Estimated by a model fitted to DFT

1. monoclinic HfO2, O-site P adjacent to F in an interstitial position: ML-estimated HSE06 (remark: shallow levels aren't counted) transition level above valence band (+2/0) 2.65 eV